Estimated by a model fitted to DFT

crystal; symmetry; case; theory; result
silicon; -; Cl_i-Na_i complex; ML-HSE06; charge-neutral pair binding energy 0.6 eV
2H-WSe2; -; nearest-neighbor pair of an extra, interstitial hydrogen atom and a sulfur atom occupying a selenium site; ML-estimated HSE06; energy gain upon S_Se(0) + H_i(0) → S_Se–H_i(0) 0.06 eV
C; Fd-3m; Bi_C-H_i complex; ML-estimated HSE06; association energy for Bi_C(+1) + H_i(+1) → Bi_C–H_i(+2) -0.24 eV
2H-MoS2; P63/mmc; Ga_Mo-La_Mo pair; ML-HSE06; stabilization energy of the pair in Ga_Mo(0) + La_Mo(0) → Ga_Mo–La_Mo(0) 1.24 eV